Surrogate-model predictions

## zinc-blende Si0.5Ge0.5, complex of Si-site Mg and Ge-site Sn (MgSi–SnGe), an ordered alloy
estimated HSE results
pair binding energy for Mg_Si^0 + Sn_Ge^0 -> (Mg_Si–Sn_Ge)^0 (energy released on pairing): 0.32 eV

## 4H-SiC (P6_3mc), complex of C-site Be and Ni in an interstitial position (Be_C–Ni_i)
ML-estimated HSE results
pair binding energy for Be_C^-1 + Ni_i^+1 -> (Be_C–Ni_i)^0 (energy released on pairing): 2.39 eV

## m-HfO2, complex of O-site C and Hf-site Li (CO–LiHf)
estimated HSE results
pair binding energy for n-type limit, EF = Ec (energy released on pairing): -1.92 eV

## cubic BAs (F-43m), Ca on B's site next to interstitial K
ML-predicted HSE results
pair binding energy for Ca_B^-1 + K_i^+1 -> (Ca_B–K_i)^0 (energy released on pairing): 0.88 eV

## bixbyite In2O3, complex of In-site Fe and a missing In atom (FeIn–VIn)
surrogate HSE results
pair binding energy for Fe_In^0 + v_In^-3 -> (Fe_In–v_In)^-3 (energy released on pairing): 0.08 eV

## zircon-type HfSiO4, complex of Si-site Mg and a Si antisite on the Hf site (MgSi–SiHf)
surrogate HSE results
pair binding energy for Mg_Si^-2 + Si_Hf^-1 -> (Mg_Si–Si_Hf)^-3 (energy released on pairing): 0.12 eV

## sinoite (Si2N2O), complex of O-site Cl and O-site S (ClO–SO)
ML-predicted HSE results
pair binding energy for neutral defects (energy released on pairing): 0.15 eV

## c-Si, complex of a C substitutional and a Pd substitutional (CSi–PdSi)
ML-estimated HSE results
pair binding energy for n-type limit, EF = Ec (energy released on pairing): 0.52 eV

## β-Ga2O3 (C2/m), Ca on Ga's site next to Si on Ga's site
ML-estimated HSE results
pair binding energy for Ca_Ga^-1 + Si_Ga^+1 -> (Ca_Ga–Si_Ga)^0 (energy released on pairing): 0.56 eV

## monoclinic ZrO2 (P21/c), vacancy of O next to interstitial F
estimated HSE results
pair binding energy for neutral defects (energy released on pairing): 3.83 eV

## wurtzite GaN (P6_3mc), complex of Ga-site Y and Be in an interstitial position (Y_Ga–Be_i)
ML-estimated HSE results
pair binding energy for Y_Ga^0 + Be_i^+2 -> (Y_Ga–Be_i)^+2 (energy released on pairing): 0.37 eV

## rutile GeO2, complex of Ge-site In and Ge-site In (InGe–InGe)
surrogate HSE results
pair binding energy for In_Ge^-1 + In_Ge^0 -> (In_Ge–In_Ge)^-1 (energy released on pairing): 0.2 eV

## beta-Si3N4 (P63/m), Cd on Si's site next to Li on Si's site
ML-estimated HSE results
pair binding energy for Cd_Si^0 + Li_Si^+1 -> (Cd_Si–Li_Si)^+1 (energy released on pairing): 1.69 eV

## tetragonal SrTiO3 (I4/mcm), complex of O-site As and O-site F (AsO–FO)
surrogate HSE results
pair binding energy for neutral defects (energy released on pairing): 1.53 eV

## 2H-MoS2, complex of Mo-site In and F in an interstitial position (In_Mo–F_i)
surrogate HSE results
pair binding energy for neutral defects (energy released on pairing): 0.12 eV

## zinc-blende GaAs (F-43m), Nb on Ga's site next to Zn on Ga's site
surrogate HSE results
pair binding energy for Nb_Ga^+1 + Zn_Ga^-1 -> (Nb_Ga–Zn_Ga)^0 (energy released on pairing): 0.34 eV